# Estimates from a network trained on simulations

Task: estimate the ML-r²SCAN+rVV10 result for cubic NaCl (110) with a monoclinic MgV$_2$O$_6$ (201) overlayer (remark: this method failed a lab check).
Answer: work of separation (WoS) 0.33 J m-2